Approximate values: calculated results with some random noise added.

If you need the binding energy (positive if they attract) (between neutral defects) for B on C's site next to N on C's site in C (Fd-3m), approximate HSE gives about 5.8 eV.
System: N on the O site in hexagonal lanthanum sesquioxide (No. 164) (remark: the host may rearrange around N_O(+7); N_O(+7) may not be converged; the host may rearrange around N_O(+5); N_O(+5) may not be converged); functional: approximate PBE0; transition level above valence band (+7/+5): 0.0 eV.
Note on the HfSi(210)/Sr₃P₂O₈(01-15) interface (remark: this method failed a lab check: a barrier's change between two metals on one substrate): hole barrier with approximate r2SCAN+rVV10 with HSE06 band edges is 4.24 eV.
The approximate r2SCAN with HSE06 band edges prediction for the hole barrier of a VNi₂/6H-SiC(0001) stack (remark: this method failed its lab check) is 2.26 eV.
Entry for vacancy-mediated C diffusion on the O sublattice in magnesium monoxide (No. 225, rock-salt, q=0, unpaired electrons: 2) (remark: If the spin changes on the way, to 0 unpaired electrons, the barrier in r2SCAN could be as low as 3.45 eV; If the spin changes on the way, to 0 unpaired electrons, the barrier in HSE06 could be as low as 3.22 eV): approximate HSE migration barrier (in all three dimensions) = 3.63 eV.
Approximate r²SCAN puts the transition level above valence band (0/-1) for S on C's site next to S on C's site in C (Fd-3m) at about 3.52 eV.
For a system consisting of a vacancy on the Sc sublattice in cubic scandium sesquioxide (No. 206), the approximate PBE0 transition level above valence band (0/-3) is 2.69 eV.
For the binding energy (positive if they attract) (between neutral defects) for N on the O site neighboring a H interstitial defect in rutile tin(IV) oxide (No. 136), the approximate HSE value is 2.17 eV.
Going by approximate HSE06 (Ansatz, unrelaxed, spin orbit: False), the shift of the electron barrier for Sb substituting for Si in plane 3 (site 1, 4 Si neighbors) at the a-Ti₀.₅₀Si₀.₅₀/Si interface, sample 17 should be about -0.61 eV.
We report the approximate r²SCAN migration barrier (in all three dimensions) for Pt migration by the interstitial mechanism in SiGe (F-43m, ordered zinc-blende, charge 0) as about 0.4 eV.
For indium in tantalum at 450 K, the segregation energy at the deepest site at the approximate r²SCAN level of theory is about -0.36 eV.
The approximate HSE functional places the binding energy (positive if they attract) (between neutral defects) for Li on the Zn site neighboring a H interstitial defect in wurtzite zinc monoxide (remark: a level of Li_Zn(0) may be missing; Li_Zn probably holds its hole too weakly here) at 3.7 eV.
Approximate PBE0 binding energy (positive if they attract) (La_Zr(-1) + F_i(-1) → La_Zr–F_i(-2)) for La on the Zr site neighboring a F interstitial defect in baddeleyite (zirconium(IV) oxide) (remark: F_i can rearrange into a lower defect): about 0.7 eV.
According to approximate HSE, the transition level above valence band (-2/-3) for Ca on the Hf site neighboring a vacancy on the O sublattice in monoclinic hafnium(IV) oxide (No. 14) (remark: at or just beyond a band edge in HSE06) equals about 5.98 eV.
